Learned estimates of DFT results for materials that may not exist (not calculations)

With ML-r2SCAN with HSE06's shift, we obtain for amorphous Al52Si32Hf16 oxide (remark: a learned potential made the glass; this method failed a lab check) a predicted Tauc band gap of 6.13 eV.
Calculations on amorphous La67Te33 oxide with ML-r2SCAN with HSE06's shift (remark: a learned potential made the glass; this method failed a lab check) yield a predicted Tauc band gap of 3.81 eV.
With ML-r2SCAN with HSE06's shift, we obtain for a-(B2O3)0.59(Ta2O5)0.41 (remark: a learned potential made the glass; this method failed a lab check) a predicted Tauc band gap of 5.03 eV.
With ML-r2SCAN with HSE06's shift, we obtain for a-Ge28Te16Se56 (remark: a learned potential made the glass; this method failed a lab check) a predicted Tauc band gap of 1.25 eV.
Calculations on a-(La2O3)0.235(ZrO2)0.444(HfO2)0.173(TiO2)0.148 with ML-r2SCAN with HSE06's shift (remark: a learned potential made the glass; this method failed a lab check) yield a predicted Tauc band gap of 4.70 eV.
Calculations on amorphous Ti51Ta42Bi7 oxide with ML-r2SCAN with HSE06's shift (remark: a learned potential made the glass; this method failed a lab check) yield a predicted Tauc band gap of 4.12 eV.
Calculations on a-(SiO2)0.671(Nb2O5)0.112(MgO)0.153(Ta2O5)0.065 with ML-r2SCAN with HSE06's shift (remark: a learned potential made the glass; this method failed a lab check) yield a predicted Tauc band gap of 4.69 eV.
Calculations on a-Hf0.74Ge0.17Si0.09O1.31N0.46 with ML-r2SCAN with HSE06's shift (remark: a learned potential made the glass; this method failed a lab check) yield a predicted Tauc band gap of 3.93 eV.